Predictions of a model fitted to DFT for materials that may not exist (not calculations):

SnSi5Cd4 in P-1, (001) surface | ML-BEEF-vdW, on RPBE's structures | adsorption energy of COOH by BEEF-vdW: -0.1 eV
(110)-oriented PdRuF8 surface in Fm-3m, from the bulk band edges | ML-hybrid DFT (HSE06) | ionization potential: 10.1 eV